Estimates for ideal, clean interfaces

Compound & Method & Remark & Work of separation [J/m²] \\
\hline
Ta$_2$B(001)/ZrN(100) interface & surrogate r²SCAN+rVV10 & - & 2.8 \\
F-43m ZnS(110) on Ia-3 Ho2O3(110) & surrogate r²SCAN+rVV10 & - & 1.4 \\
P-43m Cu3NbS4(110) on P21/m ZrSe3(001) & surrogate r²SCAN+rVV10 & - & 0.5 \\
Pt(110)/PtSi(100) interface & surrogate r²SCAN+rVV10 & - & 4.4 \\
GdAlO$_3$(100)/InTaO$_4$(010) interface & surrogate r²SCAN+rVV10 & - & 1.8 \\
TbAs(100)/CaMg$_2$N$_2$(0001) interface & surrogate r²SCAN+rVV10 & this method failed a lab check: work of separation & 0.9 \\
VIr$_3$(110)/GeSe(001) interface & surrogate r²SCAN+rVV10 & this method failed a lab check: work of separation & 2.8 \\
monoclinic MoO$_2$(100)/BaMg$_2$Bi$_2$(0001) interface & surrogate r²SCAN+rVV10 & this method failed a lab check: work of separation & 1.1 \\
KHgF$_3$(110)/MgF$_2$(110) interface & surrogate r²SCAN+rVV10 & - & 1.2 \\
TaB(111) covered by Fe(110) & surrogate r²SCAN+rVV10 & this method has passed no lab check, and failed one on pairs that react & 4.7 \\
InN(0001)A/ZrS$_2$(0001) interface & surrogate r²SCAN+rVV10 & - & 1.3 \\
Zr$_3$O(0001)/Mn$_5$Ge$_3$(10$\bar{1}$0) interface & surrogate r²SCAN+rVV10 & - & 3.4 \\
Ta$_5$N$_6$(0001)/RbCl(110) interface & surrogate r²SCAN+rVV10 & this method failed a lab check: work of separation & 0.9 \\
Ta-terminated Ta$_2$AlC(0001) covered by Tl(0001) & surrogate r²SCAN+rVV10 & this method has passed no lab check, and failed one on pairs that react & 2.2 \\
FePt(100)/Bi$_2$Se$_3$(0001) interface & surrogate r²SCAN+rVV10 & this method failed a lab check: work of separation & 1.6 \\
LaNi$_2$(110)/Mo$_3$Te$_4$(01$\bar{1}$2) interface & surrogate r²SCAN+rVV10 & - & 1.8 \\